Within ML-HSE06 + spin-orbit coupling, the Ga₀.₃₁₂₅In₀.₆₈₇₅As–InP₀.₁₈₇₅As₀.₈₁₂₅ heterointerface on a (001) InP substrate (remark: this method failed a lab check) is found to have a ΔE_v (In₀.₆₈₇₅Ga₀.₃₁₂₅As relative to InAs₀.₈₁₂₅P₀.₁₈₇₅) of 0.00 eV. Mg on the La site (Mg_La) in CaFe2O4-type BaLa₂O₄ (in the growth regime where the defect forms most readily) was studied in ML-r2SCAN with HSE06 band edges (remark: further charges may be stable), where its formation energy with the Fermi level at midgap equals 1.01 eV. the (010) SrYCuSe₃ surface (Cmcm) was studied in ML-RPBE, where its RPBE adsorption energy of O equals 1.34 eV. W–Nb–La metallic glass (47 at.% W, 29 at.% Nb and 24 at.% La) was studied in ML-r2SCAN meta-GGA (remark: a learned potential made the glass), where its energy of formation ΔE_f equals 0.38 eV atom⁻¹.